Estimates for ideal, clean interfaces

compound  functional  remark  work of separation [J m⁻²]
cubic CoSi(100)/tetragonal PbF₄(001) interface  ML-r²SCAN+rVV10  this method failed a lab check: work of separation  2.25
hexagonal Ho(101̄0)/orthorhombic perovskite BaTiO₃(100) interface  ML-r²SCAN+rVV10  this method failed a lab check: work of separation  2.91
Rh(001)/Ga₂O₃(010) (β-gallia type)  ML-r²SCAN+rVV10  this method failed a lab check: a work of adhesion's change between two substrates  2.23
hexagonal PtSn(101̄0)/cubic TaC(100) interface  ML-r²SCAN+rVV10  -  1.26
Fm-3m Au(111) on Fd-3m MgAl2O4(111)  ML-r²SCAN+rVV10  this method failed a lab check: work of separation  1.56
Fm-3m PbS(111) on P-3m1 CaCd2Sb2(0001)  ML-r²SCAN+rVV10  -  0.47
cubic LaSn₃(110)/CsCl-type ErMg(100) interface  ML-r²SCAN+rVV10  -  2.39
A15 Nb₃Au(110)/tetragonal TiSb₂(101) interface  ML-r²SCAN+rVV10  -  3.09
hexagonal SrPd₅(0001)/tetragonal Bi₂OS₂(001) interface  ML-r²SCAN+rVV10  this method failed a lab check: work of separation  1.53
I4/mmm TiGa3(001) on Fm-3m Ir2P(100)  ML-r²SCAN+rVV10  -  6.3
hexagonal Si₃N₄(0001)/cubic Li₂Se(111) interface  ML-r²SCAN+rVV10  -  2.11
orthorhombic TiGe₂(111)/hexagonal Be(101̄1) interface  ML-r²SCAN+rVV10  -  2.09
tetragonal Ba₂ZnN₂(101)/tetragonal SrWO₄(101) interface  ML-r²SCAN+rVV10  -  0.82
cubic PtSn₂(110)/tetragonal CdZnTe₂(100) [zincblende (110)] interface  ML-r²SCAN+rVV10  this method failed a lab check: work of separation  0.64
cubic YB₆(110)/hexagonal TaS₂(0001) interface  ML-r²SCAN+rVV10  -  1.58
Fm-3m Co(100) on I4/mcm BaTe2(112)  ML-r²SCAN+rVV10  this method failed a lab check: work of separation  1.58
half-Heusler TaRuSb(110)/orthorhombic GdAlO₃(001) interface  ML-r²SCAN+rVV10  -  1.61
hexagonal ZnO(101̄0)/β-TeO₃(011̄2) interface  ML-r²SCAN+rVV10  -  1.65
orthorhombic NiSi(001)/body-centered cubic Li(111) interface  ML-r²SCAN+rVV10  -  2.48
P63/mmc VP(10-10) on Fd-3m NdMg2(111)  ML-r²SCAN+rVV10  -  2.43
hexagonal Tm(0001)/rhombohedral NaHoS₂(101̄1) interface  ML-r²SCAN+rVV10  this method failed a lab check: work of separation  1.78
tetragonal CuAl₂(211)/cubic TmAu(100) interface  ML-r²SCAN+rVV10  -  2.81
cubic La₂O₃(110)/monoclinic BiScO₃(010) interface  ML-r²SCAN+rVV10  -  1.82
cubic Cu₃VS₄(110)/cubic Mg₂Si(110) interface  ML-r²SCAN+rVV10  -  1.13
L12 Ni₃Si(100)/orthorhombic Hf₃AlN(010) interface  ML-r²SCAN+rVV10  -  5.13
tetragonal Ta₅Si₃(110)/L12 ThRh₃(111) interface  ML-r²SCAN+rVV10  -  4.5
Fd-3m LuIr2(100) on Cmcm HfTe5(010)  ML-r²SCAN+rVV10  -  1.71
orthorhombic Ba₂ZnAs₂(110)/orthorhombic Ca₂Si(001) interface  ML-r²SCAN+rVV10  -  0.94
monoclinic Ta₂Te₃(201̄)/cubic LaH₂(111) interface  ML-r²SCAN+rVV10  -  1.13
Cmcm ZrSi2(001) on Fm-3m LaMg3(100)  ML-r²SCAN+rVV10  -  2.01
fcc Cu(100)/orthorhombic BaNb₂O₆(001) interface  ML-r²SCAN+rVV10  this method failed a lab check: work of separation  1.14
B2 PrHg(110)/palmierite-type Sr₃V₂O₈(011̄2) interface  ML-r²SCAN+rVV10  this method failed a lab check: work of separation  1.33